Surrogate-model predictions

[surrogate r2SCAN+rVV10] P63/mmc Pt2Si3(0001) on P63/mmc V2GaC(0001): work of separation = 4.24 J/m²
[surrogate r2SCAN+rVV10] Cmc21 WP2(010) on Pm-3n V3Ge(100): work of separation = 3.18 J/m²
[surrogate r2SCAN+rVV10] ZnTe(110) with a GeS(001) overlayer: work of separation = 0.28 J/m²
[surrogate r2SCAN+rVV10] Pm-3m YAg(100) on Pbca ZnSb(100) (remark: this method failed a lab check: work of separation): work of separation = 2.24 J/m²